We used a machine-learned model to estimate what the named method would give for every value below; these are not calculations or measurements. Some random noise has been added.

Checked the surrogate HSE06 pair binding strength (energy by which the neutral pair lies below its separate neutral constituents) for an interstitial H atom paired with O occupying one As site at nearest-neighbour distance in GaAs and got 1.9 eV.
The surrogate HSE06 number for the neutral complex binding energy of the Sc_i defect adjacent to the Ag_N substitutional defect in orthorhombic Si2N2O is 2.5 eV.
System: an extra Nb atom between lattice sites adjacent to one Pt atom in place of a host Zn atom in zinc-blende ZnS; functional: surrogate HSE06; binding energy (drop in energy from two distant neutral defects to one neutral pair): about 3.7 eV.
Next is the nearest-neighbour pair of interstitial Ta and the Re_Al substitutional defect in Al2O3 (R-3c) (remark: all defects neutral), where surrogate HSE06 puts the pairwise binding energy at 3.72 eV.
The binding energy (drop in energy from two distant neutral defects to one neutral pair) obtained with surrogate HSE06 for the Sb_C substitutional defect immediately neighbouring an interstitial Au atom in 4H-SiC is 2.42 eV.
For a system consisting of a defect pair in InGaZnO4 (P2/m) with W at an interstitial site next to a single P atom replacing O (remark: all defects neutral), the surrogate HSE06 defect-defect binding energy is 2.97 eV.
Applied to orthorhombic Si2N2O containing Pt at a site normally held by Si and the Si monovacancy as nearest neighbours, surrogate HSE06 gives the pair binding strength (energy by which the neutral pair lies below its separate neutral constituents) as 4.58 eV.
In the surrogate HSE06 description of a defect pair in SrTiO3 (I4/mcm) with the H_i defect next to a single Al interstitial, the pairing energy (isolated neutral defects minus neutral pair, positive if bound) is 0.8 eV.
For reference, the surrogate HSE06 binding energy (cost of moving the two defects far apart, all species neutral) for one Te atom in place of a host O atom and the Bi-on-O substitution in adjacent positions in the BeO (P63mc) lattice is 1.10 eV.
Surrogate HSE06 predicts the pair binding energy (neutral charge states, negative if unbound) for the nearest-neighbour configuration of one Sn atom in place of a host In atom and Se at a site normally held by O in In2O3 to be -0.3 eV.
Entry for the Al_Ga substitutional defect directly beside a single Zr interstitial in GaSb (F-43m): surrogate HSE06 association energy (energy released on pairing, with all species neutral) = 0.2 eV.
